Machine-learning estimates, not calculations

anti-CdI2-structured Ta2C (01−11)/Mg (0001) interface
functional: ML-estimated r2SCAN+rVV10
remark: this method has passed no lab check, and failed one on pairs that react
interfacial work of separation: 2.5 J m-2

tetragonal TiSb2 (110)/tetragonal MnPt (001) junction
functional: ML-estimated r2SCAN+rVV10
interfacial work of separation: 2.8 J m-2

lithium metasilicate-structured Li2SiO3 (100)/Al (001) interface
functional: ML-estimated r2SCAN+rVV10
remark: this method failed a lab check: a work of adhesion's change between two substrates
interfacial work of separation: 0.5 J m-2

cubic SmRh (110)/cubic ZnTe (110) junction
functional: ML-estimated r2SCAN+rVV10
remark: this method failed a lab check: work of separation
interfacial work of separation: 1.5 J m-2

Cmcm BaPd(010) on Pmmn Ag3Sn(100)
functional: ML-estimated r2SCAN+rVV10
interfacial work of separation: 1.2 J m-2

cubic YbHg (110)/tetragonal CaZnF4 (001) junction
functional: ML-estimated r2SCAN+rVV10
remark: this method failed a lab check: work of separation
interfacial work of separation: 1.4 J m-2

cubic PrMg2 (110)/rhombohedral PtCoO2 (01-12) junction
functional: ML-estimated r2SCAN+rVV10
interfacial work of separation: 3.3 J m-2

Fm-3m Au(110) on Pnnm FeAs2(010)
functional: ML-estimated r2SCAN+rVV10
remark: this method failed a lab check: work of separation
interfacial work of separation: 1.7 J m-2